Estimated by a model fitted to DFT

We ran surrogate r2SCAN+rVV10 on P63/mmc Ru(10-10) on P-3m1 MgBr2(0001) (remark: this method failed a lab check: work of separation) and found that its ideal work of separation (W_sep) is 0.43 J m-2.